Learned estimates of DFT results for known or invented materials

compound & functional & remark & n-type barrier height [eV] \\
\hline
InGaAs2 (110) with a ScAl3 overlayer & ML-r²SCAN with HSE06 band edges & this method failed a lab check & -0.19 \\